Properties predicted by machine learning for known or invented materials (not first-principles results):

Pt3Sn(111) on ZrO2(−111) (baddeleyite structure)
functional: ML-r2SCAN+rVV10 with HSE06 band edges
electron Schottky barrier: 2.02 eV

film of Ru (0001) on rock salt-type KBr (110)
functional: ML-r2SCAN+rVV10 with HSE06 band edges
electron Schottky barrier: 2.08 eV

film of Cr (110) on GeO2 (100) (rutile type)
functional: ML-r2SCAN+rVV10 with HSE06 band edges
electron Schottky barrier: 0.19 eV

film of Ta (110) on wurtzite-type BeO (10−10)
functional: ML-r2SCAN+rVV10 with HSE06 band edges
electron Schottky barrier: 4.89 eV

film of TiN (001) on X2 oxyorthosilicate-type Y2SiO5 (−111)
functional: ML-r2SCAN+rVV10 with HSE06 band edges
electron Schottky barrier: 2.01 eV

film of Bi (0001) on Sr-terminated orthorhombic perovskite-type SrZrO3 (101)
functional: ML-r2SCAN+rVV10 with HSE06 band edges
electron Schottky barrier: 2.92 eV

film of Zn (0001) on wurtzite-type BeO (11−20)
functional: ML-r2SCAN+rVV10 with HSE06 band edges
electron Schottky barrier: 4.62 eV

film of Ir (111) on scheelite-type SrMoO4 (112)
functional: ML-r2SCAN+rVV10 with HSE06 band edges
electron Schottky barrier: 1.56 eV

Tl(0001) on CaCO3(10−14) (calcite structure)
functional: ML-r2SCAN+rVV10 with HSE06 band edges
electron Schottky barrier: 3.14 eV

film of Cu (111) on β-YF3-type YF3 (111)
functional: ML-r2SCAN+rVV10 with HSE06 band edges
electron Schottky barrier: 4.29 eV

film of W (110) on rhombohedral perovskite-type LaAlO3 (10−10)
functional: ML-r2SCAN+rVV10 with HSE06 band edges
electron Schottky barrier: 1.65 eV

film of Y (0001) on rhombohedral perovskite-type LaAlO3 (10−14)
functional: ML-r2SCAN+rVV10 with HSE06 band edges
electron Schottky barrier: 0.80 eV

film of Ni (111) on scheelite-type BaWO4 (101)
functional: ML-r2SCAN+rVV10 with HSE06 band edges
electron Schottky barrier: 2.50 eV

film of TiAl (101) on monoclinic tungsten trioxide-type WO3 (010)
functional: ML-r2SCAN+rVV10 with HSE06 band edges
electron Schottky barrier: -0.15 eV

film of Ru (0001) on fluorite-type PbF2 (110)
functional: ML-r2SCAN+rVV10 with HSE06 band edges
electron Schottky barrier: 2.36 eV

film of Fe (110) on HfO2 (110) (polar orthorhombic hafnia type)
functional: ML-r2SCAN+rVV10 with HSE06 band edges
electron Schottky barrier: 2.41 eV

film of Nb (110) on scheelite-type LiYF4 (112)
functional: ML-r2SCAN+rVV10 with HSE06 band edges
electron Schottky barrier: 3.48 eV

film of Tl (0001) on rhombohedral perovskite-type LaAlO3 (11−20)
functional: ML-r2SCAN+rVV10 with HSE06 band edges
electron Schottky barrier: 1.27 eV

film of Zr (0001) on Hf-terminated orthorhombic perovskite-type SrHfO3 (010)
functional: ML-r2SCAN+rVV10 with HSE06 band edges
electron Schottky barrier: 1.47 eV

In(101) on CaSnO3(001) (orthorhombic perovskite structure)
functional: ML-r2SCAN+rVV10 with HSE06 band edges
electron Schottky barrier: 0.63 eV

film of Os (0001) on bismite-type Bi2O3 (−101)
functional: ML-r2SCAN+rVV10 with HSE06 band edges
electron Schottky barrier: 1.58 eV

film of W (110) on ZrO2 (−111) (baddeleyite type)
functional: ML-r2SCAN+rVV10 with HSE06 band edges
electron Schottky barrier: 1.48 eV

film of Pt3Sn (111) on Hf-terminated orthorhombic perovskite-type SrHfO3 (101)
functional: ML-r2SCAN+rVV10 with HSE06 band edges
electron Schottky barrier: 3.24 eV

K(110) on SnO(001) (litharge structure)
functional: ML-r2SCAN+rVV10 with HSE06 band edges
electron Schottky barrier: -0.72 eV

film of AgMg (110) on pseudobrookite-type Ta3N5 (110)
functional: ML-r2SCAN+rVV10 with HSE06 band edges
electron Schottky barrier: 0.24 eV

film of Cu (001) on orthorhombic perovskite-type CaTiO3 (001)
functional: ML-r2SCAN+rVV10 with HSE06 band edges
electron Schottky barrier: 0.22 eV

film of Nb (110) on In2O3 (01−12) (corundum type)
functional: ML-r2SCAN+rVV10 with HSE06 band edges
electron Schottky barrier: -0.65 eV

film of W (110) on orthorhombic perovskite-type NaTaO3 (001)
functional: ML-r2SCAN+rVV10 with HSE06 band edges
electron Schottky barrier: 0.18 eV

Co(0001) on SrF2(111) (fluorite structure)
functional: ML-r2SCAN+rVV10 with HSE06 band edges
electron Schottky barrier: 3.45 eV

film of Ag (111) on molybdite-type MoO3 (100)
functional: ML-r2SCAN+rVV10 with HSE06 band edges
electron Schottky barrier: 0.41 eV

film of Be (0001) on Ca-terminated orthorhombic perovskite-type CaTiO3 (010)
functional: ML-r2SCAN+rVV10 with HSE06 band edges
electron Schottky barrier: 0.90 eV

CoAl(110) on Y2SiO5(001) (X2 oxyorthosilicate structure)
functional: ML-r2SCAN+rVV10 with HSE06 band edges
electron Schottky barrier: 3.15 eV